Machine-learning estimates for possibly hypothetical materials

RuAl2 (001)/KAgO (101) was studied in ML-r²SCAN+rVV10 with HSE06 band edges, where its valence band offset (RuAl2 relative to KAgO) equals 2.54 eV.